formula  symmetry  case  theory  remark  result
Rh2Ir7Be  P-1  -  ML-r2SCAN  -  reflectance at 633 nm 76.6 %
IrCuSb  F-43m  -  ML-r2SCAN  -  specific heat cv at 298 K 0.191 J g⁻¹ K⁻¹
hexagonal Mg2Ga3Al  P63/mmc, No. 194  -  ML-r2SCAN  -  imaginary part of the interband dielectric function at 3 eV 13.5
trigonal CsRbOsF6  P312, No. 149  at a temperature of 300 K  ML-r2SCAN  -  50% quantile of the κL-weighted phonon frequency distribution 26.7 cm-1
triclinic AgCuMgF7  P-1, No. 2  -  ML-r2SCAN shifted to the HSE06 gap  -  birefringence in the long-wavelength limit 0.41
amorphous Fe0.76W0.06Si0.13B0.05  -  -  ML-r2SCAN  a learned potential made the glass  mean coordination number 12.4
hexagonal Al4Se3S  P63mc, No. 186  -  ML-r2SCAN and r2SCAN+rVV10  -  electronic polarizability 26.1 Å³ per formula unit
orthorhombic Na3PO4  Pbca, No. 61  -  ML-r2SCAN  -  estimated Eg^dir 5.01 eV
LiCaBi  Pnma  -  ML-r2SCAN+rVV10  -  m*h,∥c 0.286 m₀
Be2ZnHgSe4  Cm  at 300 K  ML-r2SCAN  -  90% quantile of the κL-weighted phonon frequency distribution 129 cm-1
Ag2InGaS4  I-4  N on S's site, in the growth that favours it most  ML-r2SCAN with HSE06 band edges  further charges may be stable  ΔEf(q = 0) with the Fermi energy at the VBM 3.31 eV
Cs2KGa3F12  R-3m  -  ML-r2SCAN + SOC  -  bandgap (r2SCAN, SOC included) 6.61 eV
trigonal Ba4ZnO6  P31m, No. 157  -  ML-r2SCAN+U shifted to the HSE06 gap  -  ordinary index no at 589 nm (E ⊥ c) 2.02
rhombohedral LiScO2  R-3m, No. 166  -  ML-r2SCAN + SOC  -  bandgap (r2SCAN, SOC included) 4.53 eV
tetragonal TiNb2ZnPd2Pt2  P4mm, No. 99  -  ML-r2SCAN  -  elastic constant C13 167 GPa
Ca3Fe4O9  Cmm2  (010) surface, from the bulk band edges  ML-r2SCAN  -  EA 3.50 eV
orthorhombic ScTa4Mn8W  Immm, No. 71  -  ML-r2SCAN  -  elastic constant C13 77 GPa
rhombohedral MgNi3  R-3m, No. 166  -  ML-r2SCAN  -  imaginary part of the interband dielectric function at 0.5 eV 91
tetragonal BaLa8  I4/mmm, No. 139  -  ML-r2SCAN  -  lowest plasmon frequency 8.9 eV
Hf6RhSb2  P-62m  -  ML-r2SCAN  -  universal anisotropy index A^U 0.188
Y6ErTiGe2Bi  P4mm  -  ML-r2SCAN  -  B/G ratio 1.66
cubic HoYF6  Fm-3m, No. 225  -  ML-r2SCAN  -  mdh* 20.0 m₀
orthorhombic Zr5Ir3Au7  Cmcm, No. 63  -  ML-r2SCAN  -  volume 18.2 Å³ per atom
rhombohedral Zr4AlRh3O8  R3m, No. 160  -  ML-r2SCAN  -  cohesive energy per atom 6.70 eV atom⁻¹